Estimates, from a fitted model

ML-estimated thermal conductivity [W/(m K)]:
ErMg2Bi2 intermetallic, 3.22
ZrH6N2O10, 1.31
SrLi2SnSe4, 1.42
PrOSbS2, 1.71
Ni5C2 (nickel carbide), 20.9
BaAg4Sb2 (barium silver antimonide), 4.65
RbGaPd2Br4Cl4, 0.74
GeO8Sn3, 34.7
YNaSe2 (yttrium sodium selenide), 3.12
Nb13Pt3N18, 11.1
Ge0.93Ti0.07O2, 9.8
Ca0.79Ba0.21F2, 3.74
CdI, 0.74
Hg5GaAlTe8, 0.61
Ag2SiS3, 0.274
Ca1.008Mg0.984Fe0.005Mn0.0027Co0.0003C2O6, 5.7